Predictions of a model fitted to DFT for known or invented materials (not first-principles results).

A missing calcium atom (VCa) in ordered Ca0.5Ba1.5O3 (space group No. 65) was studied in ML-r²SCAN with HSE06 band edges (remark: further charges may be stable), where its E(0/1-) - E_VBM equals 0.8 eV.
Within ML-r²SCAN+rVV10 with HSE06 band edges, a nitrogen dopant on a sulfur site (NS) in ordered ZnTe0.5S0.5 (space group No. 122) (remark: further charges may be stable) is found to have an E(0/1-) - E_VBM of 0.1 eV.
Within ML-HSE, a lithium dopant on a magnesium site (LiMg) in B2C2Mg (space group No. 64) (remark: further charges may be stable) is found to have an E(0/1-) - E_VBM of 0.0 eV.
Within ML-r²SCAN with HSE06 band edges, In on Sn's site in Al2Sn(BO3)2F2 (space group I41/amd) (remark: further charges may be stable) is found to have an E(0/1-) - E_VBM of 2.4 eV.
Within ML-HSE, Li on Be's site in Ag2BeSiSe4 (space group I-4) (remark: further charges may be stable) is found to have an E(0/1-) - E_VBM of 0.1 eV.
A missing silver atom (VAg) in AgCdCuGeSe4 (space group No. 82) was studied in ML-r²SCAN+rVV10 with HSE06 band edges (remark: further charges may be stable), where its E(0/1-) - E_VBM equals 0.0 eV.
A missing selenium atom (VSe) in silicon diselenide (SiSe2) (space group No. 14) was studied in ML-r²SCAN+rVV10 with HSE06 band edges (remark: further charges may be stable), where its E(0/1-) - E_VBM equals 2.7 eV.
Within ML-HSE, a missing fluorine atom (VF) in F6GeSr (space group No. 148) (remark: further charges may be stable) is found to have an E(0/1-) - E_VBM of 6.2 eV.
Within ML-r²SCAN+rVV10 with HSE06 band edges, antisite tellurium on the magnesium sublattice (TeMg) in ordered MgTe0.5Se0.5 (space group No. 115) (remark: further charges may be stable) is found to have an E(0/1-) - E_VBM of 2.1 eV.
Within ML-DD-RSH-CAM, Mn on Ta's site in Y11Ta5O28 (space group Pm) (remark: further charges may be stable) is found to have an E(0/1-) - E_VBM of 0.4 eV.
A nitrogen dopant on a tellurium site (NTe) in marcasite-type osmium ditelluride was studied in ML-r²SCAN with HSE06 band edges (remark: further charges may be stable), where its E(0/1-) - E_VBM equals 0.7 eV.
Within ML-r²SCAN with HSE06 band edges, Pt on Si's site in SiC (space group I222) (remark: further charges may be stable) is found to have an E(0/1-) - E_VBM of 1.9 eV.